Estimates, from a fitted model

Columns: ML-estimated band gap [electron volts]; ML-estimated highest optical phonon frequency [cm-1]
K0.7Na1.3ZnSn2Se6 [Fdd2], 2.1, 281
GaZn2ScS5, 2.8, 429
K0.9Cs0.1SrCO3F, 6.4, 1443
CdSnSb2, 0.09, 190
TaAg0.06Li2.94Se4, 2.8, 390
Mg0.07Zn0.93O, 3.4, 580
La0.375Li0.3375Na0.0375Sr0.25TiO3, 3.3, 856
Sr1.3Ba0.7CuO3, 1.4, 550
Hg3RhBr3F6, 2.3, 501
Cu1.6Zn1.25Sn0.98S0.08Se3.92, 1.1, 264
Ca2AsBiSe5, 1.1, 243
Li1.5Na1.5Bi, 0.45, 311
CuCr(TaS3)2, 0.57, 430
ErWBrO4, 3.3, 904
Sn0.985Y0.015S2, 2.2, 341
AgCo(CN)4, 4.0, 2337
CsFe(CO3)2, 2.8, 1504
Hg3(OI)2, 2.2, 540
Zn1.1Ga1.656Sc0.144Ge0.1O4 [Fd-3m], 4.6, 732
Cs0.6Rb1.4O, 2.1, 253
KCu0.9Li0.1SnSe3, 1.2, 305
Pr(InSe2)3, 1.0, 220
Fe2Se2O7, 2.4, 881
Sb2S2.4Se0.6, 1.5, 314